Calculated results with some random noise added

Calculations on the first-neighbour pair formed by C at a site normally held by Si and one F atom in place of a host C atom in 4H-SiC with approximate HSE06 yield a pair binding energy at total charge 0 of 2.06 eV.